Estimated by a model fitted to DFT

| Compound | Space group | System | Method | Remark | Result |
|---|---|---|---|---|---|
| zinc-blende ZnS | F-43m | As on Zn's site next to Zr on Zn's site | estimated HSE06 | shallow levels aren't counted | position of the +1/0 level above the VBM 2.65 eV |
| h-BN | P63/mmc | nearest-neighbour configuration of S substituting for N and the Mo_B substitutional defect | ML-predicted HSE06 | shallow levels aren't counted | ε(0/-1) − E_V 5.27 eV |
| zinc-blende BAs | - | As on B's site next to a vacancy of As | estimated HSE06 | shallow levels aren't counted | ε(+1/0) − E_V 1.03 eV |
| θ-Al2O3 | C2/m | complex of one W atom in place of a host Al atom and N at a site normally held by O at nearest-neighbour separation | surrogate HSE06 | shallow levels aren't counted | E(-1/-2) − E_VBM 6.55 eV |
| bixbyite In2O3 | - | complex of substitutional As on the In sublattice and Be substituting for In | surrogate HSE06 | shallow levels aren't counted | +2/+1 ionization level above the VBM 0.66 eV |
| 4H-SiC | P63mc | Sn on C's site next to interstitial vanadium (V, which isn't a vacancy) | ML-predicted HSE | shallow levels aren't counted | (+3/+2) triple donor level above the valence band 0.67 eV |
| HfSiO4 | I41/amd | F substituting for O in the first coordination shell of Al at a site normally held by Hf | surrogate HSE06 | shallow levels aren't counted | (+1/0) level measured from the valence band maximum 0.25 eV |
| zinc-blende GaP | F-43m | one Ni atom in an interstitial position in the first coordination shell of substitutional Li on the Ga site | ML-estimated HSE06 | shallow levels aren't counted | transition level above valence band (0/-1) 0.91 eV |
| cubic diamond (C) | - | Sn substituting for C beside a Bi atom occupying a C site | ML-HSE06 | shallow levels aren't counted | transition level above valence band (+2/+1) 0.42 eV |
| zinc-blende GaAs | - | nearest-neighbour pair of substitutional Cd on the Ga site and Mg on the Ga sublattice | estimated HSE06 | shallow levels aren't counted | -1/-2 level, VBM-referenced 0.29 eV |
| α-quartz SiO2 | - | F replacing an O atom paired with a Nb atom occupying a Si site | estimated HSE06 | shallow levels aren't counted | 0/-1 ionization level above the VBM 5.86 eV |
| anatase TiO2 | - | Mn on Ti's site next to interstitial Na | ML-predicted HSE06 | shallow levels aren't counted | +3/+2 level relative to the VBM 0.77 eV |
| cubic Sc2O3 | Ia-3 | Li occupying one Sc site in the first coordination shell of one N atom in place of a host O atom | surrogate HSE06 | shallow levels aren't counted | 0/-1 level relative to the VBM 2.69 eV |
| SiGe, ordered as zinc blende (the real alloy is random) | - | P on Si's site next to Sr on Ge's site | estimated HSE06 | shallow levels aren't counted | 0/-1 level, VBM-referenced 0.5 eV |
| β-Ga2O3 | - | nearest-neighbour pair of C substituting for O and the Mo_Ga substitutional defect | ML-HSE06 | shallow levels aren't counted | ε(+3/+2) above the valence band maximum 1.76 eV |
| ZrSiO4 | I41/amd | vacant zirconium site beside a Cl_O substitution | ML-predicted HSE06 | shallow levels aren't counted | transition level for +1/-1 relative to the VBM 1.32 eV |